| crystal | symmetry | case | method | IP [eV] |
|---|---|---|---|---|
| CuZn$_{2}$InSe$_{4}$ | No. 121 | (102) surface | ML-r2SCAN+rVV10 | 5.3 |
| PbGeS$_{2}$ | No. 11 | (10$\bar{1}$) surface | ML-r2SCAN+rVV10 | 4.7 |